Approximate values from a learned model for known or invented materials:

Task: estimate the ML-HSE06 with spin–orbit coupling result for the GaP0.375As0.625/In0.25Al0.6875Ga0.0625As heterojunction, strained to InP (001) (remark: this method failed a lab check).
Answer: VBO (GaAs0.625P0.375 − In0.25Al0.6875Ga0.0625As) 0.4 eV

Q: What does ML-r2SCAN give for a-SiO2/a-HfO2 (oxide layer: 50% Mg + 50% Po, 10.9×10¹⁴ cations/cm²) (remark: a learned potential made the glass; this method failed a lab check; the HfO2 is largely crystalline)?
A: The V_th shift is -0.69 V.

Q: What does an ML model of a learned potential give for Al0.45Ta0.4Si0.15Ox glass?
A: The mass density is 4.8 g/cm3.

Q: What does ML-r2SCAN+rVV10 with HSE06 band edges give for Al(111) [Fm-3m] on MoO3(100) [Pnma] (remark: this method failed a lab check)?
A: The n-type Schottky barrier height is 0.2 eV.

Q: What does ML-r2SCAN+rVV10 with HSE06 band edges give for the 1L-ZrS3/Co(10-10) interface (remark: this method failed a lab check)?
A: The n-type Schottky barrier height is 0.2 eV.

Task: estimate the ML-HSE06 result for RbLiBeF4 (P63, No. 173).
Answer: ε_∞ 1.9

Task: estimate the ML-HSE06 with spin-orbit coupling result for Rb3SrSn2Br9 (Ima2, No. 46).
Answer: predicted band-gap energy 1.7 eV

Q: What does ML-HSE06 with spin–orbit coupling give for the Ge/Ge0.125Si0.875 heterojunction, strained to Si (110) (remark: this method failed a lab check)?
A: The VBO (Ge − Si0.875Ge0.125) is 1.0 eV.

Task: estimate the ML-HSE06 result for the (01-1) surface of Na2Zn(SO4)2·2H2O (P-1) (from the bulk band edges).
Answer: valence band maximum below the vacuum level 8.4 eV

Q: What does ML-r2SCAN+rVV10 give for MnTaNb2S6 (Cmc21, No. 36)?
A: The shear modulus is 47 GPa.

Task: estimate the ML-HSE06 result for the V(Bi) defect in EuMg2Bi2 (P-3m1, No. 164) (remark: further charges may be stable).
Answer: transition level ε(1+/0) measured from the VBM 0.7 eV

Task: estimate the ML-r2SCAN+rVV10 with HSE06 band edges result for Tl(0001) on CaO(110) (rock salt structure).
Answer: n-type Schottky barrier height 2.0 eV

Task: estimate the ML-r2SCAN+rVV10 with HSE06 band edges result for the ZnS(100) [F-43m]/BaSi2O5(100) [Pnma] heterointerface.
Answer: VBO (ZnS − BaSi2O5) 2.4 eV

Q: What does ML-r2SCAN give for MnBeAg4Sn2Se2S6 (P-1)?
A: The shear modulus is 16 GPa.

Q: What does ML-HSE06 give for Al0.58Si0.23Sr0.19Ox glass (remark: a learned potential made the glass)?
A: The predicted bandgap with tail states is 5.3 eV.

Task: estimate the ML-r2SCAN result for BaVO2(AsO4) (P21/c, No. 14) (remark: without LO-TO splitting).
Answer: highest-frequency Γ mode without LO–TO splitting 971 cm-1